Properties predicted by machine learning for materials that may not exist (not simulated directly).

Q: What does ML-DFT-r2SCAN give for a film of Nb$_3$Si on HfSiO$_4$ (remark: a learned potential made the glass; this method failed a lab check)?
A: The EWF is 4.11 eV.

Task: estimate the ML-DFT-r2SCAN result for crystalline HfWC2 on amorphous ZrO2 (remark: a learned potential made the glass; this method failed a lab check).
Answer: EWF 3.90 eV